Approximate values from a learned model for possibly hypothetical materials (not first-principles results)

When Be6Sn3Ge6Te6As14 in P-1 is calculated with ML-r2SCAN shifted to the HSE06 gap, the direct-transition absorption onset at α = 10 × 10⁴ cm⁻¹ is 1.8 eV.
We ran ML-r2SCAN+rVV10 shifted to the HSE06 gap on tetragonal Rb2KHg2Cl7 in #139 and found that its direct-transition absorption onset at α = 10 × 10⁴ cm⁻¹ is 3.8 eV.
We ran ML-r2SCAN shifted to the HSE06 gap on monoclinic RbNaNi(CN)4 in #10 and found that its direct-transition absorption onset at α = 10 × 10⁴ cm⁻¹ is 5.4 eV.
We ran ML-r2SCAN+U+rVV10 shifted to the HSE06 gap on Cu(OH)Cl in P63mc and found that its direct-transition absorption onset at α = 10 × 10⁴ cm⁻¹ is 3.8 eV.
When orthorhombic Cs4Br3F in #65 is calculated with ML-r2SCAN+rVV10 shifted to the HSE06 gap, the direct-transition absorption onset at α = 10 × 10⁴ cm⁻¹ is 6.3 eV.
We ran ML-r2SCAN shifted to the HSE06 gap on orthorhombic RbGaSn2F8 in #29 and found that its direct-transition absorption onset at α = 10 × 10⁴ cm⁻¹ is 5.4 eV.
When tetragonal Li4WO5 in #79 is calculated with ML-r2SCAN shifted to the HSE06 gap, the direct-transition absorption onset at α = 10 × 10⁴ cm⁻¹ is 5.2 eV.
We ran ML-r2SCAN shifted to the HSE06 gap on orthorhombic KTlSO4 in #63 and found that its direct-transition absorption onset at α = 10 × 10⁴ cm⁻¹ is 5.5 eV.
We ran ML-r2SCAN+rVV10 shifted to the HSE06 gap on tetragonal Na2ReBr5Cl in #107 and found that its direct-transition absorption onset at α = 10 × 10⁴ cm⁻¹ is 3.1 eV.
We ran ML-r2SCAN shifted to the HSE06 gap on tetragonal AgBi2ScO2Se2 in #115 and found that its direct-transition absorption onset at α = 10 × 10⁴ cm⁻¹ is 2.0 eV.
We ran ML-r2SCAN+rVV10 shifted to the HSE06 gap on tetragonal CeTeH in #129 and found that its direct-transition absorption onset at α = 10 × 10⁴ cm⁻¹ is 2.7 eV.
When orthorhombic Cs2LiLaSb2 in #72 is calculated with ML-r2SCAN+rVV10 shifted to the HSE06 gap, the direct-transition absorption onset at α = 10 × 10⁴ cm⁻¹ is 2.1 eV.